Neural-network predictions for known or invented materials:

Within ML-DFT-r2SCAN, the (010) surface plane of NaDyPt<sub>2</sub>O<sub>6</sub> (Pmn2<sub>1</sub>, No. 31) (remark: 4f levels left out) is found to have an ionization potential of 5.57 eV. amorphous Y<sub>0.54</sub>Si<sub>0.43</sub>Sc<sub>0.03</sub>O<sub>1.424</sub>N<sub>0.194</sub> was studied in an ML model of a learned potential, where its density equals 4.14 g/cm3. amorphous Si<sub>17</sub>Te<sub>43</sub>Se<sub>40</sub> was studied in ML-DFT-HSE06 (remark: a learned potential made the glass), where its predicted electronic band gap ignoring tail states equals 1.78 eV. amorphous Sb<sub>23</sub>Al<sub>21</sub>Te<sub>56</sub> was studied in ML-DFT-r2SCAN (remark: a learned potential made the glass), where its static dielectric constant ε<sub>0</sub> equals 23.0. the RuAl(111)/cubic CuI(110) interface was studied in ML-r2SCAN+rVV10 (remark: this method failed a lab check), where its interfacial work of separation equals 2.00 J m⁻². TiN(001)/SnO<sub>2</sub>(100) (rutile type) was studied in ML-r2SCAN+rVV10 with HSE06 band edges, where its Schottky barrier to the conduction band equals -0.66 eV. Within ML-DFT-r2SCAN, ZnSnO<sub>3</sub> (R-3, No. 148) is found to have an electronic part of the relative permittivity at the r²SCAN level of 4.23. Within ML-DFT-r2SCAN, the (001) surface plane of CuAu<sub>2</sub> (I4/mmm, No. 139) is found to have a *CO adsorption energy ΔE from r2SCAN of -0.41 eV.